Formula & Space group & System & Functional & Result \\
\hline
ZnRh2Pb (110) & Fm-3m & - & ML-r2SCAN & r2SCAN-calculated hydrogen adsorption energy ΔE_H -0.67 eV \\
Hf3C2O (131) & C2/m & - & an ML model of the study of adsorption in HSE06+D4 (starting from r2SCAN's structures) & CO adsorption energy (HSE06+D4) -1.54 eV \\
Ag2Pt3CuSi4 & P-4m2 & (103) surface & ML-RPBE & adsorption energy of atomic nitrogen at the GGA-RPBE level -0.16 eV \\
Gd3NiGaO7 & P63 & (11-20) surface & an ML model of the study of adsorption in HSE06+D4 (starting from r2SCAN's structures) & ΔE_C* (HSE06+D4) 4.60 eV \\